| crystal | symmetry | system | theory | result |
|---|---|---|---|---|
| Ca3 Pb1 S4 | P21/m | (010) slab | ML-r²SCAN+rVV10 | valence band maximum below the vacuum level 4.71 eV |
| Cd2 Fr1 La6 Na1 O12 | R-3c | - | ML-DFT (r2SCAN) | shear modulus 35.8 GPa |